Calculated results with some random noise added

According to approximate hybrid DFT (HSE06), the W_Hf-V_O complex in HfZrO₄ (space group Pc, #7) (ordered alloy structure) has a pairing energy for W_Hf[0] + V_O[1+] ⇌ (W_Hf-V_O)[1+] (> 0 is attractive) of 0.7 eV. At the approximate hybrid DFT (HSE06) level, C on Al's site next to F on O's site in alpha-Al2O3 (space group R-3c) (remark: C_Al–F_O can rearrange into a lower defect) shows a pairing energy for Fermi level in the middle of the gap (> 0 is attractive) of 0.78 eV. According to approximate hybrid DFT (HSE06), Lu on Hf's site next to interstitial F in monoclinic HfO2 (space group P21/c) (remark: the host may rearrange around Lu_Hf–F_i(-1); Lu_Hf–F_i can rearrange into a lower defect; the host may rearrange around F_i(0); F_i can rearrange into a lower defect) has a pairing energy for Lu_Hf[1−] + Fᵢ[0] ⇌ (Lu_Hf-Fᵢ)[1−] (> 0 is attractive) of 0.68 eV. At the approximate hybrid DFT (HSE06) level, interstitial vanadium diffusion in 3C-SiC (space group F-43m, #216) (q = 0, unpaired electrons: 5) (remark: In r2SCAN, at the highest saddle, a mostly filled level lies 0.13 eV above the host's conduction edge, so with that method's gap the defect may not hold this charge there; If the spin changes on the way, to 3 unpaired electrons, the barrier in r2SCAN could be as low as 2.88 eV; If the spin changes on the way, to 3 unpaired electrons, the barrier in HSE06 could be as low as 2.90 eV; If the spin changes on the way, to 1 unpaired electrons, the barrier in r2SCAN in the smaller cell could be as low as 3.09 eV) shows a 3D migration barrier of 3.15 eV.